These calculated values have been blurred a little, so none is exact

According to approximate HSE, interstitial titanium (Ti_{i}) diffusion in HfO2 in P21/c (monoclinic, +4 charge state) has an energy barrier for migration along [1 0 1] of 1.85 eV.